Machine-learning estimates, not calculations

Q: What does surrogate HSE06 give for the C_O-Ta_Ti associate in rutile (titanium dioxide)?
A: The pair binding energy ((C_O-Ta_Ti) (q = -1) formed from C_O (q = -2) + Ta_Ti (q = +1), isolated defects minus complex) is 0.21 eV.

Task: estimate the ML-HSE06 result for the B_Si-Be_i associate in zinc-blende silicon carbide.
Answer: pair binding energy (neutral pair from neutral constituents, isolated defects minus complex) 4.16 eV

Q: What does surrogate HSE06 give for the Lu_Ga-Mg_Zn associate in monoclinic InGaZnO4 (IGZO) (P2/m) (long-range-ordered alloy)?
A: The pair binding energy ((Lu_Ga-Mg_Zn) (q = 0) formed from Lu_Ga (q = 0) + Mg_Zn (q = 0), isolated defects minus complex) is 0.01 eV.

Task: estimate the surrogate HSE06 result for the Li_Hf-N_i associate in m-hafnium oxide (remark: shallow levels aren't counted).
Answer: (2-/4-) transition level above the valence band 3.72 eV

Task: estimate the ML-HSE06 result for the Cl_C-O_C associate in cubic C (carbon) (Fd-3m).
Answer: pair binding energy ((Cl_C-O_C) (q = +3) formed from Cl_C (q = +2) + O_C (q = +1), isolated defects minus complex) 2.96 eV

Task: estimate the surrogate HSE06 result for the Sn_Si-Zn_Si associate in alpha-quartz silica (remark: shallow levels aren't counted).
Answer: (+/0) donor level above the valence band 0.34 eV

Task: estimate the surrogate r²SCAN result for interstitial Hf diffusion in Si (silicon) (4+ charge state).
Answer: migration barrier 1.68 eV

Q: What does surrogate HSE06 give for O on P's site next to Sr on Ga's site in zinc-blende GaP (F-43m)?
A: The pair binding energy (Fermi energy at the conduction band edge, isolated defects minus complex) is 1 eV.

Q: What does ML-predicted HSE06 give for the C_In-N_As associate in CuAu-type In0.5Ga0.5As (long-range-ordered alloy) (remark: shallow levels aren't counted)?
A: The (+/0) donor level above the valence band is 0.42 eV.

Task: estimate the ML-HSE06 result for La on Hf's site next to a vacancy of O in HfSiO4 (I41/amd).
Answer: pair binding energy ((La_Hf-Vac_O) (q = +2) formed from La_Hf (q = 0) + Vac_O (q = +2), isolated defects minus complex) 0.8 eV

Task: estimate the estimated HSE06 result for the F interstitial next to the vanadium interstitial in monoclinic zirconia.
Answer: pair binding energy ((F_i-vanadium_i) (q = +3) formed from F_i (q = 0) + vanadium_i (q = +3), isolated defects minus complex) 0.29 eV

Task: estimate the ML-estimated HSE06 result for the Se_O-Vac_O associate in argutite (germanium dioxide) (remark: shallow levels aren't counted).
Answer: (2+/0) transition level above the valence band 2.7 eV

Q: What does ML-estimated HSE06 give for the As_Al-N_i associate in AlN (aluminum nitride)?
A: The pair binding energy (neutral pair from neutral constituents, isolated defects minus complex) is 2.24 eV.

Task: estimate the surrogate HSE06 result for the Al_Mo-Cl_S associate in 2H-molybdenum disulfide (P6_3/mmc).
Answer: pair binding energy ((Al_Mo-Cl_S) (q = -1) formed from Al_Mo (q = -2) + Cl_S (q = +1), isolated defects minus complex) 1.52 eV

Task: estimate the ML-r²SCAN result for interstitial Au diffusion in InP (indium phosphide) (1+ charge state).
Answer: migration barrier 0.67 eV

Q: What does ML-HSE06 give for a P-on-Ge substitution next to the vanadium interstitial in zinc-blende Si0.5Ge0.5 (F-43m) (long-range-ordered alloy)?
A: The pair binding energy ((P_Ge-vanadium_i) (q = 0) formed from P_Ge (q = +1) + vanadium_i (q = 0) + e⁻, isolated defects minus complex) is 0.54 eV.

Task: estimate the ML-HSE06 result for interstitial C diffusion in β-silicon nitride (P6_3/m) (2- charge state).
Answer: migration barrier 1.16 eV

Q: What does ML-predicted HSE06 give for the K_Mg-Sc_Mg associate in MgO (magnesium oxide)?
A: The pair binding energy (neutral pair from neutral constituents, isolated defects minus complex) is 6 eV.

Q: What does ML-estimated HSE06 give for Ba on Ga's site next to S on As's site in zinc-blende GaAs (F-43m)?
A: The pair binding energy ((Ba_Ga-S_As) (q = 0) formed from Ba_Ga (q = -1) + S_As (q = +1), isolated defects minus complex) is 0.93 eV.

Task: estimate the ML-HSE06 result for I on O's site next to Sr on La's site in hexagonal La2O3 (P-3m1) (remark: shallow levels aren't counted).
Answer: (0/2-) transition level above the valence band 4.81 eV

Task: estimate the ML-HSE06 result for the Ca_Ge-C_i associate in Ge (germanium).
Answer: pair binding energy (neutral pair from neutral constituents, isolated defects minus complex) 1.45 eV

Q: What does surrogate HSE06 give for the Br_O-Na_Sn associate in alpha-tin monoxide (remark: shallow levels aren't counted)?
A: The (+/0) donor level above the valence band is 0.12 eV.

Task: estimate the surrogate HSE06 result for Hf on In's site next to Sr on In's site in bixbyite In2O3 (Ia-3) (remark: shallow levels aren't counted).
Answer: (+/0) donor level above the valence band 0.34 eV

Task: estimate the estimated HSE06 result for the Te_O-Zr_Y associate in C-type yttrium oxide.
Answer: pair binding energy (Fermi energy at the conduction band edge, isolated defects minus complex) 0.8 eV